Estimates, from a fitted model

# ML-estimated band gap [eV]
PtSn2.97Ge0.03S8 | 1.62
SrCl<sub>2</sub>O<sub>6</sub> | 7.41
Ir<sub>0.6298</sub>Cl<sub>0.0402</sub>Se<sub>2</sub> | 0.81
TlSnCl3 | 3.39
LiZn2AlO4 | 4.79
Ga4Bi3B3S15 | 2.11
CrTlP<sub>2</sub>Se<sub>6</sub> | 1.00
Zn<sub>2.58</sub>Be<sub>0.42</sub>P<sub>2</sub> | 1.47
Li<sub>2</sub>SnP<sub>2</sub>Se<sub>6</sub> | 1.89
Ag<sub>2</sub>EuGeSe<sub>4</sub> | 1.76
Fe<sub>3</sub>K<sub>3</sub>Ge<sub>7</sub>O<sub>20</sub> | 2.86
ScH<sub>9</sub>N<sub>4</sub> | 4.77
As<sub>3</sub>Nb<sub>1.72</sub>Ta<sub>0.28</sub>Ag<sub>3</sub>Se<sub>8</sub> | 1.14
In<sub>0.96</sub>Ga<sub>0.04</sub>As | 0.44
VKO<sub>2</sub> | 1.27
RbSn<sub>0.8</sub>Sb<sub>0.2</sub>AsS<sub>5</sub> | 2.13